Surrogate-model predictions

estimated HSE06 predicts that P occupying one O site and the O_i defect on neighbouring sites in monoclinic HfO2 (remark: shallow levels aren't counted) has a -1/-3 level below the conduction band minimum of 2.16 eV.
estimated HSE06 predicts that the Fe_Mo-V_Mo pair in bulk 2H-MoS2 (remark: shallow levels aren't counted) has a E_C − ε(-2/-3) of 0.02 eV.
surrogate HSE06 gives Pt replacing a Si atom paired with an extra, interstitial Mn atom in Si-I (remark: shallow levels aren't counted) a charge transition level (0/-1) below the conduction band minimum of 0.19 eV.
estimated HSE06 gives the nearest-neighbour configuration of the La-on-Si substitution and Sr at a site normally held by Hf in HfSiO4 (I41/amd) (remark: shallow levels aren't counted) a -1/-2 thermodynamic level below the CBM of 5.6 eV.